Machine-learning estimates, not calculations

cubic VN(100) grown on cubic Laves phase YNi2(100) by estimated r2SCAN+rVV10 → interface separation energy 2.41 J/m^2
I4/mmm TiAl3(001) on C2/m TaTe2(20-1) by estimated r2SCAN+rVV10 → interface separation energy 1.26 J/m^2
P4/mmm Sr2Nb5O9(001) on Fm-3m SnF3(100) by estimated r2SCAN+rVV10 (remark: this method failed a lab check: work of separation) → interface separation energy 2.79 J/m^2
orthorhombic CaTi2O4(001) grown on trigonal Ti3O(0001) by estimated r2SCAN+rVV10 → interface separation energy 2.96 J/m^2
cubic LaSn3(110) grown on hexagonal WC(11-20) by estimated r2SCAN+rVV10 → interface separation energy 2.54 J/m^2
Cmcm ZrSi2(021) on P63/mmc Ru(10-10) by estimated r2SCAN+rVV10 → interface separation energy 4.6 J/m^2
TiSi2(021) [Cmcm] grown on trigonal CaI2(0001) by estimated r2SCAN+rVV10 (remark: this method failed a lab check: work of separation) → interface separation energy 0.2 J/m^2
hexagonal Re(10-11) grown on tetragonal BaS3(101) by estimated r2SCAN+rVV10 (remark: this method failed a lab check: work of separation) → interface separation energy 2.69 J/m^2
ZnO(11−20)/Hf(0001) interface by estimated r2SCAN+rVV10 (remark: this method failed a lab check: a work of adhesion's change between two substrates) → work of interfacial separation per unit area 3.84 J/m^2
Pbam Pb3O4(100) on F-43m BeS(110) by estimated r2SCAN+rVV10 → interface separation energy 1.21 J/m^2
cubic Ge(100) grown on cubic SrF2(110) by estimated r2SCAN+rVV10 → interface separation energy 0.47 J/m^2
orthorhombic RuB2(100) grown on orthorhombic ZnSb(001) by estimated r2SCAN+rVV10 (remark: this method failed a lab check: work of separation) → interface separation energy 1.64 J/m^2
LiTaO3(10−10)/Ga(010) interface by estimated r2SCAN+rVV10 (remark: this method failed a lab check: a work of adhesion's change between two substrates) → work of interfacial separation per unit area 0.74 J/m^2
Cmcm Gd3NbO7(100) on P21/m HfSe3(001) by estimated r2SCAN+rVV10 → interface separation energy 0.79 J/m^2
monoclinic ZrTe3(001) grown on cubic ScAs(100) by estimated r2SCAN+rVV10 → interface separation energy 0.58 J/m^2
cubic ScB12(111) grown on cubic PbSe(111) by estimated r2SCAN+rVV10 (remark: this method failed a lab check: work of separation) → interface separation energy 0.83 J/m^2
tetragonal TiSb2(112) grown on hexagonal AgCoO2(0001) by estimated r2SCAN+rVV10 (remark: this method failed a lab check: work of separation) → interface separation energy 2.05 J/m^2
tetragonal InGaSb2(100) [zincblende (110)] grown on cubic CdTe(110) by estimated r2SCAN+rVV10 → interface separation energy 0.92 J/m^2
tetragonal Zr9S2(101) grown on rhombohedral Sr2NBr(10-14) by estimated r2SCAN+rVV10 (remark: this method failed a lab check: work of separation) → interface separation energy 1.49 J/m^2
cubic TaN(100) grown on cubic Rb2S(110) by estimated r2SCAN+rVV10 (remark: this method failed a lab check: work of separation) → interface separation energy 0.65 J/m^2
Fd-3m Bi2Ir2O7(111) on Fm-3m Cs2PbCl6(111) by estimated r2SCAN+rVV10 (remark: this method failed a lab check: work of separation) → interface separation energy 1.34 J/m^2
hexagonal SrAg5(0001) grown on rhombohedral Y2C(0001) by estimated r2SCAN+rVV10 → interface separation energy 2.22 J/m^2
P4/mmm FePt(101) on Pbcn AlTaO4(010) by estimated r2SCAN+rVV10 (remark: this method failed a lab check: work of separation) → interface separation energy 1.2 J/m^2
hexagonal Nb5N6(0001) grown on InSe(0001) [P-6m2] by estimated r2SCAN+rVV10 (remark: this method failed a lab check: work of separation) → interface separation energy 1.26 J/m^2
tetragonal ZrSiSe(001) grown on fcc Co(110) by estimated r2SCAN+rVV10 → interface separation energy 1.53 J/m^2
OsO2(101)/Ir(111) interface by estimated r2SCAN+rVV10 (remark: this method has passed no lab check, and failed one on pairs that react) → work of interfacial separation per unit area 2.53 J/m^2
hexagonal Nb5N6(0001) grown on cubic Laves phase YPt2(111) by estimated r2SCAN+rVV10 → interface separation energy 4.02 J/m^2
tetragonal CuAl2(101) grown on β′-TaRu(101) by estimated r2SCAN+rVV10 → interface separation energy 3.81 J/m^2
rhombohedral LaCuO3(11-20) grown on orthorhombic Y3TaO7(100) by estimated r2SCAN+rVV10 (remark: this method failed a lab check: work of separation) → interface separation energy 1.28 J/m^2
cubic Laves phase HfMo2(110) grown on tetragonal Ba3SiO5(112) by estimated r2SCAN+rVV10 (remark: this method failed a lab check: work of separation) → interface separation energy 1.16 J/m^2
half-Heusler ThNiSn(110) grown on trigonal MgCl2(0001) by estimated r2SCAN+rVV10 → interface separation energy 0.34 J/m^2
orthorhombic ZrTe5(010) grown on tetragonal FePt(101) by estimated r2SCAN+rVV10 → interface separation energy 1.01 J/m^2